# Neural-network predictions for materials that may not exist

With ML-r2SCAN+U shifted to the HSE06 gap, we obtain for calcium vanadium tantalum oxide (CaVTaO$_{6}$) [No. 9] a direct-transition absorption onset at α = 10 × 10⁴ cm⁻¹ of 4.46 eV. Calculations on GeF$_{4}$ [No. 14] with ML-r2SCAN+rVV10 yield a cohesive energy (E$_{coh}$) of 4.09 eV/atom.